Calculated results with some random noise added

| Crystal | Symmetry | System | Theory | Remark | Result |
|---|---|---|---|---|---|
| In2O3 | Ia-3 | interstitial hydrogen diffusion, bixbyite, charge +1 | approximate r2SCAN | - | long-range migration barrier (in all three dimensions) 1.33 eV |
| GeO2 | P42/mnm | interstitial Fe [+3], rutile, unpaired electrons: 1 | approximate r2SCAN | By the program's test, r2SCAN's top is a crossing of two electronic states, and not a smooth saddle; If the spin changes on the way, to 3 unpaired electrons, the barrier in r2SCAN in the smaller cell could be as low as 1.03 eV; If the spin changes on the way, to 5 unpaired electrons, the barrier in r2SCAN could be as low as 0.42 eV; In HSE06 the form with 5 unpaired electrons is 0.19 eV lower, and its own barrier is 0.32 eV | migration barrier (along [0 0 1]) 1.53 eV |
| ZnSe | - | Cl in interstitial configuration with charge +1, zinc-blende | approximate r2SCAN | - | hopping barrier for long-range diffusion (in all three dimensions) 0.19 eV |
| Al2O3 | C2/m | substitutional N on the O sublattice diffusing with a O vacancy in the -1 charge state, θ-phase | approximate HSE06 | At the highest saddle the closed shell isn't the lowest electronic state | rate-limiting migration barrier (along [0 1 0]) 4.56 eV |
| InP | - | vacancy-assisted Ca on In sites (with V_In) with charge -4, zinc-blende | approximate HSE06 | The guest and the vacancy have formal charges of one sign, so they may repel, and be kept together only by the definition | diffusion barrier (in all three dimensions) 1.93 eV |
| ordered crystalline InGaZnO₄ | P2/m | vanadium hopping between interstitial positions, 4+ charge state, unpaired electrons: 1 | approximate HSE06 | In r2SCAN a form with the displaced host atom further from the guest, or the host further rearranged, lies up to 0.4 eV below the lowest compact form | migration barrier height along [0 1 0] 1.03 eV |
| CdTe | - | interstitial P in the +1 charge state, zinc-blende | approximate r2SCAN | At the highest saddle the closed shell isn't the lowest electronic state | migration enthalpy (in all three dimensions) 0.61 eV |
| garnet Y3Al5O12 | - | Zr_int^+4 | approximate r2SCAN | In r2SCAN a form with the displaced host atom further from the guest, or the host further rearranged, lies up to 0.2 eV below the lowest compact form | activation energy for migration (in all three dimensions) 1.76 eV |
| polar orthorhombic HfO2 | - | vacancy-assisted Y on Hf sites (with V_Hf) carrying total charge -5 | approximate r2SCAN | The r2SCAN search in the smaller supercell gave a path whose top lies 0.7 eV above this path's highest saddle in that same cell; The guest and the vacancy have formal charges of one sign, so they may repel, and be kept together only by the definition | migration energy (along [0 0 1]) 2.58 eV |
| Cu | - | interstitially diffusing N, fcc | approximate r2SCAN | - | migration energy (in all three dimensions) 1.05 eV |
| orthorhombic YF3 | - | -3 state of the N interstitial | approximate r2SCAN | r2SCAN's barrier changed by +0.31 eV from the smaller supercell to the larger, so it may not be converged in the cell's size | migration energy (along [0 0 1]) 2.18 eV |
| MgO | Fm-3m | Cr migration by the interstitial mechanism, rock-salt, charge +1, unpaired electrons: 5 | approximate r2SCAN | - | migration energy (in all three dimensions) 0.6 eV |
| LaAlO3 | R-3c | +2 state of Pt(i), rhombohedral | approximate HSE06 | - | migration barrier (in all three dimensions) 4.27 eV |
| GaN | P63mc | Mo migration by the interstitial mechanism, wurtzite, charge +3, unpaired electrons: 3 | approximate HSE06 | If the spin changes on the way, to 1 unpaired electrons, the barrier in r2SCAN could be as low as 1.70 eV; If the spin changes on the way, to 1 unpaired electrons, the barrier in HSE06 could be as low as 1.93 eV | migration barrier (within the (0 0 1) plane) 2.01 eV |
| zinc-blende GaAs | - | interstitial W atoms carrying total charge 0 | approximate HSE06 | At the highest saddle the closed shell isn't the lowest electronic state; If the spin changes on the way, to 2 unpaired electrons, the barrier in r2SCAN in the smaller cell could be as low as 1.54 eV | energy barrier for diffusion (excluding formation) (in all three dimensions) 2.06 eV |
| HfZrO4 | - | +5 state of Sb interstitial, ordered ferroelectric | approximate r2SCAN | The r2SCAN search in the smaller supercell gave a path whose top lies 0.3 eV above this path's highest saddle in that same cell; In r2SCAN the search met a form with two or more host atoms on other elements' sites, 2.4 eV under the path's top | migration barrier (within the (0 1 0) plane) 2.91 eV |
| bcc W | - | substitutional Pt on the W sublattice diffusing with a W vacancy | approximate r2SCAN | - | rate-limiting migration barrier (in all three dimensions) 1.52 eV |
| SnO | - | O-site Cl with an adjacent O vacancy with charge +1, tetragonal | approximate r2SCAN | - | kinetic barrier to long-range diffusion (within the (0 0 1) plane) 1.53 eV |
| ZrN | Fm-3m | C_N + V_N complex, rock-salt | approximate r2SCAN | - | activation energy for migration (in all three dimensions) 4.52 eV |
| Si2N2O | Cmc21 | vacancy-mediated F_N (V_N partner) with charge +3, orthorhombic | approximate r2SCAN | r2SCAN's barrier changed by -0.31 eV from the smaller supercell to the larger, so it may not be converged in the cell's size; The guest and the vacancy have formal charges of one sign, so they may repel, and be kept together only by the definition; At the highest saddle the closed shell isn't the lowest electronic state | migration energy (along [0 1 0]) 4.38 eV |
| WS2 | P63/mmc | Co interstitial [+1], bulk 2H, unpaired electrons: 2 | approximate r2SCAN | - | migration barrier (within the (0 0 1) plane) 0.58 eV |
| SiGe | F-43m | Zr_i^0, ordered zinc-blende, unpaired electrons: 2 | approximate r2SCAN | - | kinetic barrier to long-range diffusion (in all three dimensions) 2.01 eV |
| wurtzite BeO | - | C_O-V_O pair with charge -2 | approximate HSE06 | At the highest saddle the closed shell isn't the lowest electronic state | migration barrier (within the (0 0 1) plane) 5.47 eV |